Estimates, from a fitted model

# ML-estimated bulk modulus [GPa]; ML-estimated CTE [10⁻⁶/K]; ML-estimated highest phonon frequency [cm⁻¹]; ML-estimated shear modulus [GPa]; ML-estimated enthalpy of formation [eV/atom]
Ta0.69Mo0.31B2 = 313, 6.5, 842, 218, -0.59
TbMoO4Cl = 64, 11, 871, 27.2, -2.67
Al3Cs4Cl13 = 10.2, 36, 483, 4.88, -2.16
Y8Bi2O15 = 133, 10, 645, 60, -3.29
Ba0.42Ni4Sb7.47Sn4.53 = 81, 14, 216, 43.3, -0.25
NaSrMg2F7 = 71, 18, 569, 35.9, -3.81
CBr3 = 8.5, 38, 925, 4.86, 0.00
Ce2O2.76C0.24 = 115, 12, 585, 52, -3.53
BaCe0.77Y0.23O2.925 = 106, 9, 617, 53, -3.53
Ba0.9Sr0.1S = 47.4, 14, 215, 26.5, -2.40
BaSiP2O8 = 79, 11, 1238, 55, -2.98
Ga3Gd = 71, 17, 217, 39.5, -0.58
NiTi2N5 (space group #62) = 189, 9, 946, 94, -0.81
CaAs2O4 = 38.3, 17, 806, 22.6, -2.03
CrAsO4 = 93, 7.1, 944, 69, -1.83
KB6 = 131, 10, 1227, 99, -0.15
Ge5O12Rb4 = 48.2, 16, 924, 24.4, -2.05
CuPdS2 = 91, 7.5, 373, 25.6, -0.33
Zr2S3 = 83, 11, 349, 46.0, -1.83
ErNiAs = 109, 12, 207, 58, -1.07
TiMgSr3O6 = 114, 12, 694, 72, -3.25
Ir0.26Re0.74 = 363, 5.6, 184, 214, -0.23
Sr0.05Ca0.95 (space group #225) = 17.7, 22, 173, 8.5, -0.04
RhBe2 = 182, 10, 636, 102, -0.52